formula & theory & remark & volumetric mass density [g/cm³] \\
\hline
Co$_{94}$Bi$_{6}$ metallic glass (at.%) & ML-r²SCAN & a learned potential made the glass & 9.2 \\
a-Se$_{60}$Sb$_{30}$Sn$_{10}$ & ML-r²SCAN+rVV10 & a learned potential made the glass & 5.3 \\
Si19.4Ta11.9O68.7 glass & ML-r²SCAN+rVV10 & a learned potential made the glass & 4.3 \\
a-Ni$_{77}$P$_{5}$N$_{18}$ (at.%) & ML-r²SCAN & a learned potential made the glass & 7.9 \\